{"formula": "Ag2ZnSiTe2Se2", "sg": "Fmm2", "xc": "ML-r²SCAN", "hole effective mass including the polaron correction [m_0]": 0.56}
{"formula": "SrNb2O6", "sg": "C2/m", "xc": "ML-r²SCAN", "hole effective mass including the polaron correction [m_0]": 6.4}
{"formula": "C5Ga3N8Sc", "sg": "No. 166", "xc": "ML-r²SCAN", "hole effective mass including the polaron correction [m_0]": 3.68}
{"formula": "LaLi6Sb3", "sg": "No. 166", "xc": "ML-r²SCAN", "hole effective mass including the polaron correction [m_0]": 0.39}